Estimates for ideal, clean interfaces

Within surrogate r²SCAN+rVV10, Pm-3m LaPd3(110) on P6/mmm TiB2(10-12) is found to have a W_sep of 3.53 J m⁻².